Learned estimates of DFT results for known or invented materials

crystal & symmetry & method & remark & highest-frequency Γ mode without LO–TO splitting [cm-1] \\
\hline
Ga2V4O7F5 & Immm, orthorhombic & ML-r2SCAN+rVV10 & without LO-TO splitting & 755 \\